{"compound": "amorphous Hf63Cu37 oxide", "method": "ML-r²SCAN+rVV10", "remark": "a learned potential made the glass", "elastic modulus [GPa]": 127}
{"compound": "amorphous K37Sb41Te22", "method": "ML-r²SCAN+rVV10", "remark": "a learned potential made the glass", "elastic modulus [GPa]": 21.2}
{"compound": "melt-quenched amorphous Al0.52Hf0.38Si0.1O0.68N0.71", "method": "ML-r²SCAN+rVV10", "remark": "a learned potential made the glass", "elastic modulus [GPa]": 174}
{"compound": "melt-quenched amorphous Te48Se37Sb15", "method": "ML-r²SCAN+rVV10", "remark": "a learned potential made the glass", "elastic modulus [GPa]": 18.6}
{"compound": "melt-quenched amorphous B24C24H5Si47 (mass density 1.994 g cm⁻³)", "method": "ML-r²SCAN+rVV10", "remark": "a learned potential made the glass", "elastic modulus [GPa]": 111}
{"compound": "amorphous In59Zn17Sn13La11 oxide", "method": "ML-r²SCAN+rVV10", "remark": "a learned potential made the glass", "elastic modulus [GPa]": 104}
{"compound": "melt-quenched amorphous In2O3-GeO2-HfO2 (molar ratio 55:31:14)", "method": "ML-r²SCAN+rVV10", "remark": "a learned potential made the glass", "elastic modulus [GPa]": 105}
{"compound": "melt-quenched amorphous La2O3-Ga2O3 (molar ratio 57:43)", "method": "ML-r²SCAN+rVV10", "remark": "a learned potential made the glass", "elastic modulus [GPa]": 83}
{"compound": "amorphous Ba64Ti24Ga12 oxide", "method": "ML-r²SCAN+rVV10", "remark": "a learned potential made the glass", "elastic modulus [GPa]": 48.7}
{"compound": "melt-quenched amorphous SnO2/In2O3-doped ZnO (7.5 mol% SnO2 and 7 mol% In2O3)", "method": "ML-r²SCAN+rVV10", "remark": "a learned potential made the glass", "elastic modulus [GPa]": 98}
{"compound": "amorphous Ti67Y33 oxide", "method": "ML-r²SCAN+rVV10", "remark": "a learned potential made the glass", "elastic modulus [GPa]": 122}
{"compound": "amorphous Mn46Nb45Hf9 oxide", "method": "ML-r²SCAN+rVV10", "remark": "a learned potential made the glass", "elastic modulus [GPa]": 64}
{"compound": "melt-quenched amorphous Ge31Se30P21Te18", "method": "ML-r²SCAN+rVV10", "remark": "a learned potential made the glass", "elastic modulus [GPa]": 25.1}
{"compound": "melt-quenched amorphous TiO2-Ta2O5 (molar ratio 86.4:13.6)", "method": "ML-r²SCAN+rVV10", "remark": "a learned potential made the glass", "elastic modulus [GPa]": 113}
{"compound": "melt-quenched amorphous Se70Te30", "method": "ML-r²SCAN+rVV10", "remark": "a learned potential made the glass", "elastic modulus [GPa]": 14.7}
{"compound": "melt-quenched amorphous In2O3-ZnO-SnO2 (37.9 mol% In2O3 and 11 mol% SnO2, balance ZnO)", "method": "ML-r²SCAN+rVV10", "remark": "a learned potential made the glass", "elastic modulus [GPa]": 106}